Surrogate-model predictions

formula  theory  remark  result
F-43m TiNiSn(110) on I-42d AgInSe2(110)  estimated r2SCAN+rVV10  -  work of interfacial separation 1.96 J m⁻²
I4/mmm VNi3(112) on P4/mmm MnPd(110)  estimated r2SCAN+rVV10  -  work of interfacial separation 3.9 J m⁻²
NbSi₂(0001)/Ti(0001) interface  estimated r2SCAN+rVV10  this method has passed no lab check, and failed one on pairs that react  work of separation (WoS) 4.58 J m⁻²
SrF₂(110)/Ta(110) interface  estimated r2SCAN+rVV10  this method failed a lab check: a work of adhesion's change between two substrates  work of separation (WoS) 0.75 J m⁻²
film of cubic Ba₃SnO(110) on cubic Nb₃Sn(100)  estimated r2SCAN+rVV10  -  work of interfacial separation 1.41 J m⁻²
film of cubic Nb₃Ge(111) on trigonal PtSe₂(0001)  estimated r2SCAN+rVV10  -  work of interfacial separation 2.41 J m⁻²
film of cubic Pd₃Sn(111) on cubic AgBr(100)  estimated r2SCAN+rVV10  this method failed a lab check: work of separation  work of interfacial separation 1.05 J m⁻²
film of orthorhombic Pb₃O₄(100) on rutile-type CoF₂(100)  estimated r2SCAN+rVV10  -  work of interfacial separation 0.75 J m⁻²
Ga-terminated Ti₂GaC(0001)/Li(110) interface  estimated r2SCAN+rVV10  this method has passed no lab check, and failed one on pairs that react  work of separation (WoS) 2.04 J m⁻²
film of orthorhombic SrN₆(001) on cubic LaP(100)  estimated r2SCAN+rVV10  -  work of interfacial separation 0.57 J m⁻²
film of trigonal Si₃N₄(101̄0) on orthorhombic BaB₂Se₆(001)  estimated r2SCAN+rVV10  -  work of interfacial separation 0.72 J m⁻²
film of α-W(111) on hexagonal SrPd₅(101̄0)  estimated r2SCAN+rVV10  -  work of interfacial separation 4.87 J m⁻²
film of matlockite-type NdOCl(001) on cubic PbS(100)  estimated r2SCAN+rVV10  -  work of interfacial separation 0.53 J m⁻²
Ti₂N(111)/Rh(111) interface  estimated r2SCAN+rVV10  this method has passed no lab check, and failed one on pairs that react  work of separation (WoS) 4.47 J m⁻²
film of orthorhombic SrZrO₃(010) on monoclinic Ga₂O₃(100)  estimated r2SCAN+rVV10  -  work of interfacial separation 1.95 J m⁻²
film of TaN(101̄1) (P6̄m2) on hexagonal Zr₃Al₃C₅(0001)  estimated r2SCAN+rVV10  -  work of interfacial separation 2.99 J m⁻²